Machine-learning estimates, not calculations

Calculations on the monoclinic Pd7Se2(001)/tetragonal ZnGeAs2(100) interface with ML-r2SCAN+rVV10 (remark: this method failed a lab check: work of separation) yield a work of separation of 2.3 J/m2.